Surrogate-model predictions

1. α-Al2O3, Be_Al-Be_Al pair: estimated HSE06 binding energy for Be_Al(-1) + Be_Al(-1) → Be_Al–Be_Al(-2) -0.5 eV
2. wurtzite ZnO, zinc atom at an interstitial site beside a Br_O substitution: ML-predicted HSE06 binding energy (attraction positive) for Br_O(+1) + Zn_i(+2) → Br_O–Zn_i(+3) -0.97 eV